SrLaPrZnO5 (space group P21/m) / ML-r2SCAN meta-GGA / conduction-band effective mass: 0.76 m_e